Approximate values: calculated results with some random noise added.

Applied to the VB2 (10-11) (P6/mmm)/MoO3 (100) (Pnma) contact (remark: this method failed a lab check: a barrier's change between two metals on one substrate), approximate r²SCAN+rVV10 with HSE06 band edges gives the p-type SBH as about 2.7 eV.
The approximate r²SCAN with HSE06 band edges prediction for the p-type SBH of a ZrSi contact on Si (001), with Hf segregated at the interface (remark: this method failed its lab check) is 0.46 eV.
Within approximate r²SCAN+rVV10 with HSE06 band edges, the p-type SBH for the Nb3Si2 (110) (P4/mbm)/GaAs (110) (F-43m) contact (remark: this method failed a lab check: a barrier's change between two metals on one substrate) comes to about 0.25 eV.
For a Lu5Si3 contact on Si (001), with Ag segregated at the interface (remark: this method failed its lab check), approximate r²SCAN with HSE06 band edges gives the p-type SBH as about 1.19 eV.
For a system consisting of NbGe2 on GaN(10-10) (remark: this method failed its lab check), the approximate r²SCAN with HSE06 band edges p-type SBH is about 2.77 eV.
For a Mo3Ga contact on c-BN (110) (remark: this method failed its lab check), we find the approximate r²SCAN with HSE06 band edges p-type SBH to be 2.49 eV.
Within the approximate r²SCAN with HSE06 band edges approximation, the p-type SBH for a Hf3Ge2 contact on CdZnTe2 (001) (remark: this method failed its lab check) takes the value about 0.91 eV.
With the approximate r²SCAN with HSE06 band edges functional, the p-type SBH for a Bi contact on GaAs (110) (remark: this method failed a lab check: a barrier's change between two contacts on one III–V crystal; this method failed a lab check: a barrier's change between two nitrides or other such compounds on Si or Ge) works out to about 0.43 eV.
The p-type SBH that approximate r²SCAN+rVV10 with HSE06 band edges assigns to a NbS2 contact to HfS2 monolayer (remark: this method failed a lab check: a barrier's change between two contacts, against spectra) is 0.9 eV.
The approximate r²SCAN with HSE06 band edges data give the p-type SBH for a SrGe contact on BP (001) (remark: this method failed its lab check) as 0.3 eV.
The entry for HfGe2 on 3C-SiC(001) (remark: this method failed its lab check) records the approximate r²SCAN with HSE06 band edges p-type SBH as about 1.72 eV.
System: an YRh2 contact on AlN (000-1) (remark: this method failed its lab check); functional: approximate r²SCAN with HSE06 band edges; p-type SBH: about 3.76 eV.
Density functional theory with approximate r²SCAN with HSE06 band edges puts the p-type SBH for a Cu contact on In2AsP (110) (remark: this method failed a lab check: a barrier's change between two contacts on one III–V crystal; this method failed a lab check: a barrier's change between two nitrides or other such compounds on Si or Ge) at 1.49 eV.
Entry for a ZrN contact on SiGe (110) (remark: this method failed its lab check): approximate r²SCAN with HSE06 band edges p-type SBH = about -0.2 eV.
The approximate r²SCAN with HSE06 band edges prediction for the p-type SBH of a NiSi contact on Si (001), with Be segregated at the interface (remark: this method failed its lab check) is about 0.0 eV.
The value we adopt for the approximate r²SCAN with HSE06 band edges p-type SBH of a NbZn3 contact on AlAs (001) (remark: this method failed its lab check) is about 1.38 eV.
What does approximate r²SCAN+rVV10 with HSE06 band edges give for the p-type SBH of the PdTe (10-10) (P6_3/mmc)/AlInAs2 (112) (P-4m2) [zincblende (110)] contact (remark: this method failed a lab check: a barrier's change between two metals on one substrate)? about 0.42 eV.
